Learned estimates of DFT results for materials that may not exist (not calculations).

| formula | symmetry | system | theory | remark | (0/+) CTL above the VBM [eV] |
|---|---|---|---|---|---|
| La₃BeAlS₇ | P6₃, hexagonal | Zr_La | ML-r²SCAN with HSE06 band edges | further charges may be stable | 2.16 |
| Li2TaNbO6 | R3 | Li on Nb's site | ML-r²SCAN with HSE06 band edges | further charges may be stable | 1.73 |
| Ni₂MgO₃ | Cmc2₁, orthorhombic | Mn_Ni | ML-HSE06 | further charges may be stable | 1.39 |
| Ba₃Ca₂Ge₂N₆ | C2/c, monoclinic | Ca_Ba | ML-r²SCAN with HSE06 band edges | further charges may be stable | 0.15 |
| Sn₂Ti₃O₈ | C2/m, monoclinic | V_O | ML-DD-RSH-CAM | further charges may be stable | 2.27 |
| KTcO4 | I41/a | interstitial H | ML-r²SCAN with HSE06 band edges | further charges may be stable | 3.22 |
| PbSi₂₃ | P3m1, trigonal | Bi_Pb | ML-HSE06 | further charges may be stable | 0.89 |
| Cd3(AsO4)2 | P21/c | interstitial H | ML-r²SCAN with HSE06 band edges | further charges may be stable | 3.45 |
| Ga₃AlN₄ | P-43m, cubic | Si_Ga | ML-DD-RSH-CAM | further charges may be stable | 4.15 |
| InF₃ | R-3c, rhombohedral | Al_In | ML-r²SCAN with HSE06 band edges | further charges may be stable | 1.92 |
| Sr₃Ga₂HfO₈ | P-3m1, trigonal | V_O | ML-r²SCAN with HSE06 band edges | further charges may be stable | 2.89 |
| NbS₃ | P2₁/c, monoclinic | Cl_S | ML-HSE06 | further charges may be stable | 0.27 |